1. monoclinic Ni₂As₂O₇ (C2/m): ML-r2SCAN+U+rVV10 predicted Eg 3.4 eV
2. hexagonal Y₂Na₄BaCl₁₂ (P6₃22): ML-r2SCAN+rVV10 predicted Eg 5.3 eV
3. monoclinic CoAu₄SiO₆ (C2): ML-r2SCAN+U predicted Eg 0.0 eV
4. trigonal Sn₃Zn₄Mn₄GeS₁₆ (P-3m1): ML-r2SCAN meta-GGA predicted Eg 0.1 eV